Properties predicted by machine learning for possibly hypothetical materials

Crystal  Space group  System  Theory  Remark  Result
a-Bi22.9Nb8.6Hf4.3O64.3  -  -  ML-r2SCAN+rVV10  a learned potential made the glass  Young's modulus 59 GPa
Ca2N/ML PtS2 contact  -  -  ML-r2SCAN+rVV10 with HSE06 band edges  this method failed a lab check  n-SBH 0.90 eV
CrIn3Cu11S3  C2/m  -  ML-DFT (r2SCAN)  -  plasma energy ħω_p 2.88 eV
Sr3(BO3)As  P63/mmc  O vacancy  ML-r2SCAN with HSE06 band edges  further charges may be stable  (+/0) level relative to the valence band maximum 1.02 eV
tetragonal aluminum (Al)  No. 139  single molybdenum impurity atom  ML-DFT (r2SCAN)  -  solution energy relative to the elemental solute -0.73 eV
tetragonal FePt(100)/monoclinic B4C(010) contact  -  -  ML-r2SCAN+rVV10 with HSE06 band edges  this method failed a lab check  n-SBH 2.42 eV
orthorhombic WMn3As2  No. 63  -  ML-DFT (r2SCAN)  -  predicted VBM–CBM gap 0.00 eV
hexagonal NaKF2  No. 194  -  ML-r2SCAN+rVV10  -  formation energy per atom -2.95 eV/atom
R-3m Bi2Se3(0001) on I-42d CuBSe2(110)  -  -  ML-r2SCAN+rVV10 with HSE06 band edges  -  valence band lineup (Bi2Se3 measured from CuBSe2) -0.24 eV
BiNO3  P21/c  neutral Bi vacancy, Bi-rich  ML-r2SCAN+rVV10  -  E_form 4.64 eV
orthorhombic InZn3La  No. 67  (110) surface  ML-DFT (r2SCAN)  -  work function Φ 3.81 eV
C2/m CoGe(110) on Pm-3m LaAlO3(110)  -  -  ML-r2SCAN+rVV10 with HSE06 band edges  this method failed a lab check  n-SBH 1.20 eV